Compound & Theory & Remark & Energy of formation from the elements [eV atom⁻¹] \\
\hline
non-crystalline Si–Ti–O–N (37.8 at.% Si, 1.2 at.% Ti, 27.5 at.% O and 33.6 at.% N) & ML-r2SCAN+rVV10 & a learned potential made the glass & -1.83 \\
non-crystalline AsSeS (atomic ratio As:Se:S = 18:62:20) & ML-r2SCAN+rVV10 & a learned potential made the glass & 0.05 \\